# Approximate values from a learned model (not simulated directly)

B$_{2}$GeTa$_{3}$ (space group P6$_{3}$/mmc), (20$\bar{2}$1)-oriented surface by ML-RPBE → adsorption energy of H by RPBE -0.63 eV
La7Mg3 (space group P63mc), (21-30) surface by ML-RPBE → adsorption energy of CO by RPBE -2.32 eV
CInTi$_{2}$ MAX phase, (10$\bar{1}$0)-oriented surface by ML-BEEF-vdW, on RPBE's structures → adsorption energy of C by BEEF-vdW 2.27 eV
AlAuTe (space group C2/m), (10$\bar{1}$)-oriented surface by ML-RPBE → adsorption energy of H by RPBE 0.27 eV
C$_{2}$GaW$_{3}$ (space group P6$_{3}$/mmc), (10$\bar{1}$0)-oriented surface by ML-RPBE → adsorption energy of H by RPBE -0.29 eV
CuO$_{3}$Sr (space group C2/m), (100)-oriented surface by ML-RPBE → adsorption energy of H by RPBE -1.52 eV
B$_{4}$W$_{3}$ (space group Immm), (112)-oriented surface by ML-RPBE → adsorption energy of H by RPBE -0.18 eV
Mn$_{4}$Si$_{19}$Ta$_{49}$Y$_{3}$ (space group F$\bar{4}$3m), (211)-oriented surface by ML-RPBE → adsorption energy of O by RPBE -2.71 eV
C$_{9}$H$_{11}$BrN$_{2}$O$_{3}$ (space group P$\bar{1}$), ($\bar{2}$12)-oriented surface by an ML model of the study of adsorption in HSE06+D4 (starting from r2SCAN's structures) → adsorption energy of S by HSE06+D4 0.55 eV
MnNi$_{7}$P$_{8}$Pr$_{4}$ (space group P4/nmm), (112)-oriented surface by an ML model of the study of adsorption in HSE06 (starting from r2SCAN+rVV10's structures) → adsorption energy of CO by HSE06 -1.50 eV
B$_{4}$Mn$_{2}$V (space group Immm), (011)-oriented surface by ML-r2SCAN → adsorption energy of Cl by r2SCAN -1.80 eV
CuOSc$_{3}$ (space group Pm$\bar{3}$m), (310)-oriented surface by ML-RPBE → adsorption energy of O by RPBE -3.54 eV
AsIrKPtSi (space group Imm2), (001)-oriented surface by ML-RPBE → adsorption energy of OH by RPBE -0.27 eV
As$_{2}$NbNi$_{4}$ (space group P4$_{2}$/mnm), (101)-oriented surface by an ML model of the study of adsorption in HSE06 (starting from r2SCAN's structures) → adsorption energy of H by HSE06 -0.86 eV
Fe$_{7}$GeHf$_{5}$NTe$_{3}$ (space group Cm), (31$\bar{1}$)-oriented surface by an ML model of the study of adsorption in HSE06+D4 (starting from r2SCAN's structures) → adsorption energy of H by HSE06+D4 -1.13 eV
AsGe (space group R$\bar{3}$), (21$\bar{3}$4)-oriented surface by an ML model of the study of adsorption in HSE06 (starting from r2SCAN's structures) → adsorption energy of N by HSE06 1.52 eV
KLiPSbZn (space group P4/nmm), (112)-oriented surface by an ML model of the study of adsorption in HSE06+D4 (starting from r2SCAN's structures) → adsorption energy of OH by HSE06+D4 -0.84 eV
Cu3In4O12 (space group Im-3), (111) surface by ML-RPBE → adsorption energy of H by RPBE -2.12 eV
HfV2Al4 (space group I4/mmm), (102) surface by ML-RPBE → adsorption energy of S by RPBE -2.48 eV
CTi$_{3}$Zn (space group Cmcm), (041)-oriented surface by ML-RPBE → adsorption energy of O by RPBE -2.93 eV
Al$_{2}$V (space group I4$_{1}$/amd), (111)-oriented surface by ML-RPBE → adsorption energy of N by RPBE -1.24 eV
InPd$_{4}$Rh (space group P2/m), (211)-oriented surface by ML-RPBE → adsorption energy of O by RPBE 0.93 eV
CrN$_{2}$Si$_{2}$Y (space group Immm), (001)-oriented surface by ML-RPBE → adsorption energy of OH by RPBE -1.22 eV
B$_{2}$Re (space group P6$_{3}$/mmc), (10$\bar{1}$0)-oriented surface by ML-RPBE → adsorption energy of H by RPBE -0.76 eV
CNSn$_{2}$Ti$_{7}$ (space group P4/mmm), (001)-oriented surface by ML-RPBE → adsorption energy of OH by RPBE -1.51 eV
B$_{3}$TiW (space group P$\bar{6}$2c), (11$\bar{2}$2)-oriented surface by ML-RPBE → adsorption energy of CO by RPBE -1.52 eV
CaN$_{4}$Ti$_{3}$ (space group Cmmm), (201)-oriented surface by ML-RPBE → adsorption energy of N by RPBE 1.02 eV
In$_{3}$Ni$_{9}$Y$_{31}$Zn$_{21}$ (space group P2/m), (10$\bar{2}$)-oriented surface by ML-RPBE → adsorption energy of OH by RPBE -2.10 eV
Ge$_{3}$Zr$_{5}$ (space group P6$_{3}$/mcm), (10$\bar{1}$0)-oriented surface by ML-r2SCAN → adsorption energy of H by r2SCAN -1.35 eV
Pd$_{3}$SnTi$_{12}$Zn$_{8}$ (space group Cmmm), (201)-oriented surface by ML-RPBE → adsorption energy of H by RPBE -0.96 eV
Ac$_{4}$Ga$_{3}$Li$_{12}$O$_{26}$Pa$_{3}$ (space group C2/m), (001)-oriented surface by an ML model of the study of adsorption in HSE06 (starting from r2SCAN's structures) → adsorption energy of H2O by HSE06 -0.91 eV
AuIr$_{2}$Nb$_{6}$Rh (space group C222), (221)-oriented surface by ML-r2SCAN → adsorption energy of S by r2SCAN -3.44 eV